Calculated results with some random noise added

Compound  Symmetry  Case  Functional  Binding energy (positive if they attract) (Nb_Hf(-1) + H_i(-1) → Nb_Hf–H_i(-2)) [eV]
monoclinic hafnia  P2_1/c  H in an interstitial position adjacent to Nb on the Hf site  approximate HSE06  0.04